Surrogate-model predictions

ML-estimated r²SCAN+rVV10 predicts that In2Ge2O7(010) (C2/m) with a Ga2O3(0001) (R-3c) overlayer has an interface separation energy of 2.1 J m-2.
ML-estimated r²SCAN+rVV10 predicts that Mn2Au(001) (I4/mmm) with an Au(111) (Fm-3m) overlayer has an interface separation energy of 2.9 J m-2.